# Values estimated by a neural network (not simulated directly)

ML-DD-RSH-CAM predicts that Co on Li's site in Li6NBr3 in Ibca (remark: further charges may be stable) has a transition level above valence band (+1/0) of 3.43 eV.